# Learned estimates of DFT results for real and hypothetical materials (not calculations)

| compound | symmetry | theory | predicted band gap [eV] |
|---|---|---|---|
| LiCr(CO3)2 | R-3 | ML-HSE | 4.77 |
| Al2H3F3 | R32, rhombohedral | ML-HSE | 6.13 |
| Sc5SbTe6 | P-1, triclinic | ML-HSE | 0.10 |
| CsY2TaO6 (cesium yttrium tantalum oxide) | I4_1/a, tetragonal | ML-HSE | 5.47 |
| BaNi2Sb2 (barium nickel antimonide) | C2/m, monoclinic | ML-HSE | 0.00 |
| ZrPaSe4 (zirconium protactinium selenide) | Imm2, orthorhombic | ML-HSE | 0.65 |
| MnSc(AsO4)2 | I-4 | ML-HSE | 2.56 |
| HgAsS | P21/m | ML-HSE | 0.64 |
| CaBiZnVO6 | Ama2, orthorhombic | ML-HSE | 4.30 |
| Sr2SnTe2S2 | P2_1/m, monoclinic | ML-HSE | 1.00 |
| NaLiBiAsSe4 | P2/m, monoclinic | ML-G0W0 with spin-orbit coupling | 1.07 |
| CsSi3BP4 | C2/m, monoclinic | ML-HSE06 with spin-orbit coupling | 2.08 |
| Mg3Ni20Si6 (magnesium nickel silicide) | P4_12_12, tetragonal | ML-HSE | 0.00 |
| MgCdZnS3 | Cc | ML-HSE | 3.28 |
| Cd4BeTe5 (cadmium beryllium telluride) | R3m, rhombohedral | ML-HSE | 1.75 |
| Rb2AgNbSe4 (rubidium silver niobium selenide) | Fddd, orthorhombic | ML-HSEsol | 2.61 |